# Approximate values from a learned model for materials that may not exist

At the ML-r²SCAN level, triclinic H<sub>24</sub>C<sub>26</sub>SO<sub>5</sub> (space group No. 2) shows an ε<sub>∞</sub> (r2SCAN) of 2.92. According to ML-r²SCAN, monoclinic Ag<sub>2</sub>Hf<sub>3</sub>IrLi<sub>6</sub>Pd<sub>6</sub> (space group No. 4) has a formation energy of -0.53 eV atom⁻¹.